ML estimates for possibly hypothetical materials (not first-principles results).

Within ML-r2SCAN on a learned potential's paths, Mn migration by the vacancy mechanism in MnGeAs2 in I-42d (charge: 2, path: the easiest) is found to have an activation barrier for hopping of 0.83 eV.
Within ML-r2SCAN on a learned potential's paths, Cu migration by the interstitial mechanism in Cu2ZnPS4 in Pmn21 (charge: 1, path: the easiest) is found to have an activation barrier for hopping of 0.18 eV.
Vanadium hopping between interstitial positions in PtCrV2N in P4/mmm (path: the easiest) was studied in ML-r2SCAN on a learned potential's paths, where its activation barrier for hopping equals 0.83 eV.
O hopping between interstitial positions in CdLa2O4 in I4_1/acd (path: the easiest) was studied in ML-r2SCAN+U on a learned potential's paths, where its activation barrier for hopping equals 1.05 eV.
Within ML-r2SCAN on a learned potential's paths, Ni migration by the vacancy mechanism in NiIr6Rh14 in Cmmm (path: the easiest) is found to have an activation barrier for hopping of 2.36 eV.
Within ML-r2SCAN on a learned potential's paths, Va_La migration in WLa2O6 in P2_1/c (ion charge: 3, path: the easiest) is found to have an activation barrier for hopping of 1.61 eV.
Mg hopping between interstitial positions in MgBaSiS4 in P2_1/m (ion charge: 1, path: the easiest) was studied in ML-HSE06 on a learned potential's paths, where its activation barrier for hopping equals 0.48 eV.
Within ML-r2SCAN+rVV10 on a learned potential's paths, Sr migration by the vacancy mechanism in Sr15Si4Ge2As18 in C2/m (charge: 2, path: the easiest) is found to have an activation barrier for hopping of 0.95 eV.
Ni hopping between interstitial positions in Ni3Co in Pm-3m (path: the easiest) was studied in ML-r2SCAN on a learned potential's paths, where its activation barrier for hopping equals 0.22 eV.
Within ML-r2SCAN on a learned potential's paths, Va_C migration in TiC in Fm-3m (path: the easiest) is found to have an activation barrier for hopping of 4.39 eV.
Within ML-HSE06 on a learned potential's paths, Va_In migration in TlInP2 in P-4m2 (ion charge: 3, path: the easiest) is found to have an activation barrier for hopping of 1.66 eV.
Within ML-r2SCAN on a learned potential's paths, Va_Al migration in TaAlO4 in P2/c (ion charge: 3, path: the easiest) is found to have an activation barrier for hopping of 2.31 eV.
Va_N migration in AgScY2N in P4/mmm (path: the easiest) was studied in ML-r2SCAN on a learned potential's paths, where its activation barrier for hopping equals 2.80 eV.
Within ML-r2SCAN on a learned potential's paths, Va_C migration in Be2Ti6C7 in R-3m (path: the easiest) is found to have an activation barrier for hopping of 3.25 eV.
Within ML-r2SCAN on a learned potential's paths, Zn hopping between interstitial positions in Al2ZnO4 in Fd-3m (ion charge: 2, path: the easiest) is found to have an activation barrier for hopping of 0.30 eV.
S migration by the vacancy mechanism in Na2BeS2 in Ibam (charge: -2, path: the easiest) was studied in ML-HSE06 on a learned potential's paths, where its activation barrier for hopping equals 1.00 eV.